Approximate values: calculated results with some random noise added.

Turning to Br diffusing interstitially in AlN (No. 186, wurtzite, -1 charge state) (remark: r2SCAN's barrier changed by +0.30 eV from the smaller supercell to the larger, so it may not be converged in the cell's size), the approximate r2SCAN upper bound to the energy barrier for migration in three dimensions amounts to 2.4 eV.
The approximate r2SCAN functional places the upper bound to the energy barrier for migration in three dimensions for Mn diffusing interstitially in La₂O₃ (No. 164, hexagonal, +3 charge state, unpaired electrons: 4) (remark: The lowest form's or the saddle's largest moves, in the smaller cell and then in HSE06, add up to over 0.8 Å, so HSE06's value is less sure) at 1.96 eV.
For the upper bound to the energy barrier for migration in three dimensions for Ca diffusing interstitially in HfZrO₄ (No. 7, ordered ferroelectric, +2 charge state) (remark: r2SCAN's barrier changed by +0.34 eV from the smaller supercell to the larger, so it may not be converged in the cell's size), the approximate r2SCAN value is 2.71 eV.
We report the approximate r2SCAN upper bound to the energy barrier for migration in three dimensions for V_Hf-mediated Mg_Hf diffusion in HfO₂ (No. 14, monoclinic, -6 charge state) (remark: The guest and the vacancy have formal charges of one sign, so they may repel, and be kept together only by the definition) as 2.97 eV.
The approximate r2SCAN prediction for the upper bound to the energy barrier for migration in three dimensions of V_O-mediated S_O diffusion in GeO₂ (No. 152, α-quartz, neutral) (remark: The program warned of excitonic_instability at the lowest form or on the highest hop, so an electronic state may not be the lowest; At the highest saddle the closed shell isn't the lowest electronic state) is about 3.65 eV.
In the approximate r2SCAN description of Mo diffusing interstitially in HfSiO₄ (No. 141, zircon-type, +2 charge state, unpaired electrons: 2), the upper bound to the energy barrier for migration in three dimensions is about 3.41 eV.
The entry for F diffusing interstitially in TaN (No. 187, WC-type) (remark: In r2SCAN a form with the displaced host atom further from the guest, or the host further rearranged, lies up to 1.2 eV below the lowest compact form) records the approximate r2SCAN upper bound to the energy barrier for migration in three dimensions as about 5.02 eV.
Q: What is the approximate r2SCAN upper bound to the energy barrier for migration in three dimensions for Hf diffusing interstitially in ZrSiO₄ (No. 141, zircon-type, +2 charge state) (remark: In r2SCAN a form with the displaced host atom further from the guest, or the host further rearranged, lies up to 0.1 eV below the lowest compact form)? A: about 2.12 eV.
